Estimated by a model fitted to DFT

Formula, Theory, Remark, Result
GaAs (110) on trigonal La2O3 (01-11), ML-predicted r²SCAN+rVV10, -, work per unit area to separate the interface into two free surfaces 0.63 J/m^2
HfSi2 (021) on InSe (0001) (P6_3/mmc), ML-predicted r²SCAN+rVV10, this method failed a lab check: work of separation, work per unit area to separate the interface into two free surfaces 0.29 J/m^2
GaSb (110) on SiO2 (100) (I-42d), ML-predicted r²SCAN+rVV10, -, work per unit area to separate the interface into two free surfaces 1.43 J/m^2
CoGe (001) on WO3 (001), ML-predicted r²SCAN+rVV10, this method failed a lab check: work of separation, work per unit area to separate the interface into two free surfaces 1.24 J/m^2
Pmmn TaNi3(001) on P-3m1 Ta2C(01-11), ML-predicted r²SCAN+rVV10, -, work per unit area to separate the interface into two free surfaces 4.13 J/m^2
YAlO3 (001) on PbSe (110), ML-predicted r²SCAN+rVV10, -, work per unit area to separate the interface into two free surfaces 0.76 J/m^2
Pb (001)/ZnAl2O4 (001) (spinel type), ML-predicted r²SCAN+rVV10, this method failed a lab check: a work of adhesion's change between two substrates, reversible work per unit area to separate the interface into two free surfaces 0.41 J/m^2
YScO3 (001) on LaGaO3 (100), ML-predicted r²SCAN+rVV10, -, work per unit area to separate the interface into two free surfaces 3.03 J/m^2
Na3P (0001) on SiSe2 (010), ML-predicted r²SCAN+rVV10, -, work per unit area to separate the interface into two free surfaces 0.28 J/m^2
Ba2OTe (001) on KH (100), ML-predicted r²SCAN+rVV10, -, work per unit area to separate the interface into two free surfaces 0.24 J/m^2
Ti (10-10) on Ni3C (01-12), ML-predicted r²SCAN+rVV10, -, work per unit area to separate the interface into two free surfaces 5.42 J/m^2
ScPt (111) on NdMg2 (111), ML-predicted r²SCAN+rVV10, -, work per unit area to separate the interface into two free surfaces 2.7 J/m^2
Nb3Au (110) on Lu2Ti2O7 (110), ML-predicted r²SCAN+rVV10, this method failed a lab check: work of separation, work per unit area to separate the interface into two free surfaces 1.97 J/m^2
P6/mmm YB2(10-11) on Pm-3m Ca3SnO(100), ML-predicted r²SCAN+rVV10, this method failed a lab check: work of separation, work per unit area to separate the interface into two free surfaces 1.27 J/m^2
ScSe (100) on ZnSe2 (100), ML-predicted r²SCAN+rVV10, this method failed a lab check: work of separation, work per unit area to separate the interface into two free surfaces 1.85 J/m^2
Pm-3m BaNbO3(110) on Cmc21 HfGeTe4(010), ML-predicted r²SCAN+rVV10, this method failed a lab check: work of separation, work per unit area to separate the interface into two free surfaces 1.32 J/m^2
Tl (10-10) on TaS3 (10-2), ML-predicted r²SCAN+rVV10, -, work per unit area to separate the interface into two free surfaces 0.4 J/m^2
MgO (100) on CaO2 (001), ML-predicted r²SCAN+rVV10, -, work per unit area to separate the interface into two free surfaces 0.5 J/m^2
4H SiC(0001)B on R-3 MgPSe3(0001), ML-predicted r²SCAN+rVV10, -, work per unit area to separate the interface into two free surfaces 0.56 J/m^2
P63/mmc Tc(10-10) on Cmcm CrB(111), ML-predicted r²SCAN+rVV10, -, work per unit area to separate the interface into two free surfaces 4.68 J/m^2
Fd-3m CoCr2O4(100) on I-42d ZnSnP2(100), ML-predicted r²SCAN+rVV10, -, work per unit area to separate the interface into two free surfaces 1.64 J/m^2
P63/mmc Sr(10-11) on F-43m AlAs(110), ML-predicted r²SCAN+rVV10, this method failed a lab check: work of separation, work per unit area to separate the interface into two free surfaces 1.33 J/m^2
I-42d CuGaS2(110) on Pnma GdGaO3(100), ML-predicted r²SCAN+rVV10, -, work per unit area to separate the interface into two free surfaces 1.33 J/m^2
TiAl(101) on MoB2(01−12) (rhombohedral MoB2 structure), ML-predicted r²SCAN+rVV10, "this method has passed no lab check, and failed one on pairs that react", reversible work per unit area to separate the interface into two free surfaces 3.92 J/m^2